A fitted model's guesses for materials that may not exist (not calculations)

When RuO2 on Si(001) is calculated with ML-r2SCAN with HSE06 band edges (remark: this method failed a lab check), the barrier height ΦBn is 0.52 eV. When the Rh₂P/GaAs(100) interface is calculated with ML-r2SCAN with HSE06 band edges (remark: this method failed a lab check), the barrier height ΦBn is 0.65 eV. When the VNi₂Ga/Ge(110) interface is calculated with ML-r2SCAN with HSE06 band edges (remark: this method failed a lab check), the barrier height ΦBn is 0.45 eV. When the Re₃B/ZnO(0001) interface is calculated with ML-r2SCAN with HSE06 band edges (remark: this method failed a lab check), the barrier height ΦBn is -0.27 eV. We ran ML-r2SCAN with HSE06 band edges on the PdZn/Ge(111) interface (remark: this method failed a lab check) and found that its barrier height ΦBn is 0.63 eV. We ran ML-r2SCAN with HSE06 band edges on ErAu on 6H-SiC(0001) (remark: this method failed a lab check; 4f levels left out) and found that its barrier height ΦBn is 1.22 eV. When ZrCu5 on 6H-SiC(000-1) is calculated with ML-r2SCAN with HSE06 band edges (remark: this method failed a lab check), the barrier height ΦBn is 1.49 eV. When the Fe₃Ge/GaN(0001) interface is calculated with ML-r2SCAN with HSE06 band edges (remark: this method failed a lab check), the barrier height ΦBn is 1.12 eV. When CrB on AlGaAs2(001) is calculated with ML-r2SCAN with HSE06 band edges (remark: this method failed a lab check), the barrier height ΦBn is 0.91 eV. When the ScPd₃/H-terminated diamond(111) interface is calculated with ML-r2SCAN with HSE06 band edges (remark: this method failed a lab check), the barrier height ΦBn is 4.48 eV. We ran ML-r2SCAN with HSE06 band edges on Eu on 4H-SiC(0001) (remark: this method failed a lab check) and found that its barrier height ΦBn is 0.94 eV. When the TiIr₃/Si(100) interface is calculated with ML-r2SCAN with HSE06 band edges (remark: this method failed a lab check), the barrier height ΦBn is 0.55 eV. When the Yb₃Ge₅/AlN(101̄0) interface is calculated with ML-r2SCAN with HSE06 band edges (remark: this method failed a lab check), the barrier height ΦBn is 2.52 eV. When the V₃Si/GaN(0001̄) interface is calculated with ML-r2SCAN with HSE06 band edges (remark: this method failed a lab check), the barrier height ΦBn is 0.78 eV. We ran ML-r2SCAN with HSE06 band edges on TiGe2 on AlN(0001) (remark: this method failed a lab check) and found that its barrier height ΦBn is 2.62 eV. We ran ML-r2SCAN with HSE06 band edges on the PtSb/6H-SiC(0001) interface (remark: this method failed a lab check) and found that its barrier height ΦBn is 1.35 eV. When ZrGa on ZnO(10-10) is calculated with ML-r2SCAN with HSE06 band edges (remark: this method failed a lab check), the barrier height ΦBn is -0.27 eV. We ran ML-r2SCAN with HSE06 band edges on the ScSn₂/Si(100) interface (remark: this method failed a lab check) and found that its barrier height ΦBn is 0.08 eV. We ran ML-r2SCAN with HSE06 band edges on the YPd₃/InGaAs₂(001) interface (remark: this method failed a lab check) and found that its barrier height ΦBn is -0.12 eV. We ran ML-r2SCAN with HSE06 band edges on the NbAl₃/Ge(111) interface (remark: this method failed a lab check) and found that its barrier height ΦBn is 0.59 eV. We ran ML-r2SCAN with HSE06 band edges on the TaIr/Ga₂AsSb(001) interface (remark: this method failed a lab check) and found that its barrier height ΦBn is 0.10 eV. When the HfNi₂Ga/ZnO(0001) interface is calculated with ML-r2SCAN with HSE06 band edges (remark: this method failed a lab check), the barrier height ΦBn is -0.91 eV. When the Ta₃B₄/CdZnTe₂(110) interface is calculated with ML-r2SCAN with HSE06 band edges (remark: this method failed a lab check), the barrier height ΦBn is 0.41 eV. When ScGa2 on AlN(000-1) is calculated with ML-r2SCAN with HSE06 band edges (remark: this method failed a lab check), the barrier height ΦBn is 2.04 eV.